Surrogate-model predictions for known or invented materials (not simulated directly)

We ran ML-DFT-r2SCAN on AlTi4N6 (aluminum titanium nitride) in P-6m2, hexagonal and found that its interband ε2 (1.5 eV) is 3.2.
We ran ML-DFT-r2SCAN on Ca3La2Zn2 intermetallic in C2/m, monoclinic and found that its interband ε2 (1.5 eV) is 22.
We ran ML-DFT-r2SCAN on Lu3Ru3GeP2 in P-62m and found that its interband ε2 (1.5 eV) is 18.
We ran ML-r²SCAN+rVV10 on CoSi2Bi in Immm, orthorhombic and found that its interband ε2 (1.5 eV) is 22.
We ran ML-DFT-r2SCAN on Cd5SnIn in P4/mmm and found that its interband ε2 (1.5 eV) is 33.
When Ba4LaBi3O12 in Im-3m is calculated with ML-DFT-r2SCAN, the interband ε2 (1.5 eV) is 0.47.
We ran ML-DFT-r2SCAN on Sr8Y4Mg3Pd6 intermetallic in Amm2, orthorhombic and found that its interband ε2 (1.5 eV) is 18.
When Ba24TiMn3V6Fe2 in P2, monoclinic is calculated with ML-r²SCAN+rVV10, the interband ε2 (1.5 eV) is 18.
We ran ML-DFT-r2SCAN on AgCa2 in P-3m1 and found that its interband ε2 (1.5 eV) is 10.
When Nb2IrSi2 (niobium iridium silicide) in C2/m, monoclinic is calculated with ML-DFT-r2SCAN, the interband ε2 (1.5 eV) is 29.
We ran ML-DFT-r2SCAN on BaLa5Te8 (barium lanthanum telluride) in I-43m, cubic and found that its interband ε2 (1.5 eV) is 1.7.
We ran ML-DFT-r2SCAN on Cu2Au4GaSb (copper gold gallium antimonide) in R-3m, rhombohedral and found that its interband ε2 (1.5 eV) is 29.
We ran ML-DFT-r2SCAN on YNiPt intermetallic in Imma, orthorhombic and found that its interband ε2 (1.5 eV) is 34.
When Cu4YTi3O12 in Im-3m is calculated with ML-DFT-r2SCAN, the interband ε2 (1.5 eV) is 1.9.
When AgAuZnAl intermetallic in F-43m, cubic is calculated with ML-DFT-r2SCAN, the interband ε2 (1.5 eV) is 13.
We ran ML-DFT-r2SCAN on LuSc2C in Pbam and found that its interband ε2 (1.5 eV) is 15.
We ran ML-DFT-r2SCAN on YPd4Ga6 intermetallic in Amm2, orthorhombic and found that its interband ε2 (1.5 eV) is 26.
When Ca5Pd6Cu intermetallic in Immm, orthorhombic is calculated with ML-DFT-r2SCAN, the interband ε2 (1.5 eV) is 15.
When LuHf6AsAuO13 in P21/m is calculated with ML-DFT-r2SCAN, the interband ε2 (1.5 eV) is 0.58.
We ran ML-DFT-r2SCAN on CuGeO(AsO4) in C2/c and found that its interband ε2 (1.5 eV) is 1.9.
We ran ML-r²SCAN+rVV10 on AgMo6Se6 (silver molybdenum selenide) in C2/m, monoclinic and found that its interband ε2 (1.5 eV) is 4.6.
When Cu4IrPtAu4 in I4/m is calculated with ML-DFT-r2SCAN, the interband ε2 (1.5 eV) is 29.
When Nd2Pd3Ga5 intermetallic in Ibam, orthorhombic is calculated with ML-DFT-r2SCAN, the interband ε2 (1.5 eV) is 21.
We ran ML-DFT-r2SCAN on La4NiPd3 in Pmm2 and found that its interband ε2 (1.5 eV) is 18.
We ran ML-DFT-r2SCAN on YIrCuZn in P42mc and found that its interband ε2 (1.5 eV) is 25.
When Pd5Pt3 intermetallic in P4/mmm, tetragonal is calculated with ML-DFT-r2SCAN, the interband ε2 (1.5 eV) is 29.
We ran ML-DFT-r2SCAN on Al2SeZn in Fm-3m, cubic and found that its interband ε2 (1.5 eV) is 30.
When GdY4Rh5 in P4/mmm is calculated with ML-DFT-r2SCAN, the interband ε2 (1.5 eV) is 15.
When Al7V8CrGe8 (aluminum vanadium chromium germanide) in P4/nmm, tetragonal is calculated with ML-DFT-r2SCAN, the interband ε2 (1.5 eV) is 23.
We ran ML-DFT-r2SCAN on TiCu3Si3 (titanium copper silicide) in P6/mmm, hexagonal and found that its interband ε2 (1.5 eV) is 29.
We ran ML-DFT-r2SCAN on PdPt3 intermetallic in P6_3/mmc, hexagonal and found that its interband ε2 (1.5 eV) is 28.
We ran ML-DFT-r2SCAN on Zr9Mn3BeNb3Cu8 in Amm2 and found that its interband ε2 (1.5 eV) is 30.